crystal & symmetry & method & resistivity–mean free path product (ρλ) [×10⁻¹⁶ Ω m²] \\
\hline
PtNi$_6$Ti$_4$U$_2$Ca$_2$ & P4/mmm & ML-DFT (r2SCAN) & 21.2 \\
CaYCuAu & Amm2 & ML-DFT (r2SCAN) & 16.5 \\
Ga$_{11}$Sc$_3$ & P-62m & ML-DFT (r2SCAN) & 18.8 \\
Zr$_4$Sc$_2$C$_3$Te$_3$ & P3m1 & ML-DFT (r2SCAN) & 32.1 \\
CoNi$_2$ & C2/m & ML-DFT (r2SCAN) & 7.0 \\
Y2AgGa2 & P4/mbm & ML-DFT (r2SCAN) & 17.2 \\
Cu$_3$Zr$_2$Y$_3$ & P6$_3$/mcm & ML-DFT (r2SCAN) & 22.6 \\
Ca2Pd2Pt & Fdd2 & ML-DFT (r2SCAN) & 31.3 \\
Ga$_5$Sr$_2$Ca & P6$_3$/mmc & ML-DFT (r2SCAN) & 27.2 \\
SrPdZn2Ga & P4/mmm & ML-DFT (r2SCAN) & 17.8 \\
Ca2La3Ga2Sb & Immm & ML-DFT (r2SCAN) & 47.8 \\
RuTa$_2$Hf$_2$ & I4/mmm & ML-DFT (r2SCAN) & 9.0 \\
Cu3Hf4V & P4/mmm & ML-DFT (r2SCAN) & 18.4 \\
Fe2Ti3Cr & Pbam & ML-DFT (r2SCAN) & 13.9 \\
In$_4$NbW & C2/m & ML-DFT (r2SCAN) & 22.7 \\
Rh$_6$CuSb & P4/mmm & ML-DFT (r2SCAN) & 8.8 \\